Estimated by a model fitted to DFT

| compound | space group | case | functional | remark | result |
|---|---|---|---|---|---|
| bixbyite In2O3 | Ia-3 | first-neighbour pair formed by the Ni-on-In substitution and the O interstitial | ML-predicted HSE06 | shallow levels aren't counted | ε(+2/+1) measured down from the conduction band edge 2.35 eV |
| rutile GeO2 | P42/mnm | As_Ge-Mn_i complex | estimated HSE06 | shallow levels aren't counted | +2/+1 level below the conduction band minimum 1.19 eV |
| monoclinic ZrO2 | - | nearest-neighbor pair of Ti at a Zr site and a Ti_Zr substitution | ML-HSE06 | shallow levels aren't counted | transition level below conduction band (+2/+1) 4.96 eV |
| wurtzite AlN | - | Li_Al-Lu_Al complex | ML-estimated HSE06 | shallow levels aren't counted | E_C − ε(-1/-2) 3.73 eV |